Output of a DFT surrogate for possibly hypothetical materials (not simulated directly):

ML-r2SCAN+rVV10 with HSE06 band edges run on film of Cu (001) on Ti-terminated CaTiO3 (010) finished: n-SBH = 0.37 eV
ML-r2SCAN+rVV10 with HSE06 band edges run on film of Be (0001) on Sc2Si2O7 (111) finished: n-SBH = 2.19 eV
ML-r2SCAN+rVV10 with HSE06 band edges run on film of Mo (110) on LiGaO2 (100) finished: n-SBH = 1.15 eV
ML-r2SCAN+rVV10 with HSE06 band edges run on film of Os (0001) on MgO (001) finished: n-SBH = 4.27 eV
ML-r2SCAN+rVV10 with HSE06 band edges run on film of Cu (001) on rutile-type SiO2 (100) finished: n-SBH = 2.26 eV
ML-r2SCAN+rVV10 with HSE06 band edges run on film of Ni (111) on YAlO3 (010) finished: n-SBH = 4.12 eV
ML-r2SCAN+rVV10 with HSE06 band edges run on Ir(111) on NaTaO3(010) (orthorhombic perovskite structure) finished: n-SBH = 0.99 eV
ML-r2SCAN+rVV10 with HSE06 band edges run on film of Cr (110) on La2O3 (0001) finished: n-SBH = 1.09 eV